Approximate values from a learned model (not simulated directly):

[ML-DFT-r2SCAN] InPt2Ba5 (space group Immm, No. 71): shear elastic modulus = 10.0 GPa
[ML-r2SCAN+D3] non-crystalline As–Te (21 at.% As and 79 at.% Te) (remark: a learned potential made the glass): form. energy = 0.12 eV/atom
[ML-r2SCAN+U] Sc2BiO5 (space group Pbam, No. 55) (remark: without LO-TO splitting): highest Γ-point phonon frequency = 662 1/cm
[ML-DFT-r2SCAN] Tm16Sc21Pd3Au8 (space group R3m): bulk elastic modulus = 69 GPa
[ML-r2SCAN+U] TiW3P6O24 (space group P1, No. 1), at a temperature of 300 K: monoisotopic lattice thermal conductivity = 1.57 W/m-K
[ML-r2SCAN+rVV10] non-crystalline Y–Nb–H (73 at.% Y, 8 at.% Nb and 19 at.% H, 2.404 g/cc) (remark: a learned potential made the glass): energy of formation from the elements = -0.03 eV/atom
[ML-r2SCAN+rVV10] PbCu2Sr3Fr2Br8Cl6 (space group Cm, No. 8): electron effective mass = 1.85 m₀
[ML-r2SCAN+rVV10] non-crystalline TaCaBiTiOx (Ta:Ca:Bi:Ti = 57:17:13:13) (remark: a learned potential made the glass): energy of formation from the elements = -2.98 eV/atom